ML-r²SCAN gives ScCuMo12IrPd [P6/mmm, #191] a cohesive energy of 5.5 eV/atom.

ML-r²SCAN gives Mn5NiSb3 (manganese nickel antimonide) [P63/mcm, #193] a cohesive energy of 3.3 eV/atom.

ML-r2SCAN+rVV10 predicts that Ti2CuBBrN2F7 [P1, #1] has a cohesive energy of 5.2 eV/atom.

ML-r2SCAN+rVV10 predicts that MgLa2S4 (magnesium lanthanum sulfide) [Fd-3m, #227] has a cohesive energy of 5.3 eV/atom.

ML-r2SCAN+rVV10 gives Ba3Sn2O5Te2 [I213, #199] a cohesive energy of 4.9 eV/atom.

ML-r2SCAN+rVV10 gives Ba2TiTe4 (barium titanium telluride) [P4/mmm, #123] a cohesive energy of 4.2 eV/atom.

ML-r²SCAN predicts that Nd2PtGe2 (neodymium platinum germanide) [P3m1, #156] has a cohesive energy of 5.4 eV/atom.

ML-r2SCAN+rVV10 predicts that Y8LaSb3Te4 [R-3m, #166] has a cohesive energy of 5.1 eV/atom.

ML-r²SCAN gives Sc3GaO4 (scandium gallium oxide) [P21/m, #11] a cohesive energy of 6.4 eV/atom.

ML-r²SCAN gives Cu4ZnGa3 [R-3m] a cohesive energy of 3.2 eV/atom.

ML-r²SCAN predicts that CdBe3Po4 [Pmn21, #31] has a cohesive energy of 2.8 eV/atom.

ML-r²SCAN predicts that MgZn2Ga2Cu3Re3Te [P4mm] has a cohesive energy of 3.9 eV/atom.